Properties predicted by machine learning for possibly hypothetical materials:

Ca (calcium) [#229], dilute limit of Co doping by ML-r2SCAN => E$_{sol}$ relative to the pure solute element 1.10 eV
Bi [R-3m], dilute Ba solute by ML-r²SCAN+rVV10 => E$_{sol}$ relative to the pure solute element -1.31 eV
Au (gold), dilute limit of Hf doping by ML-r2SCAN => E$_{sol}$ relative to the pure solute element -1.80 eV
Ru (ruthenium) [#194], dilute limit of Pd doping by ML-r2SCAN => E$_{sol}$ relative to the pure solute element 0.72 eV
Al [Fm-3m], dilute Se solute by ML-r2SCAN => E$_{sol}$ relative to the pure solute element 1.04 eV
Th (thorium) [#194], dilute limit of Ti doping by ML-r2SCAN => E$_{sol}$ relative to the pure solute element 0.49 eV
Ti [I41/amd], dilute Pd solute by ML-r2SCAN => E$_{sol}$ relative to the pure solute element -1.11 eV
Pd (palladium) [#217], dilute limit of Os doping by ML-r2SCAN => E$_{sol}$ relative to the pure solute element 0.66 eV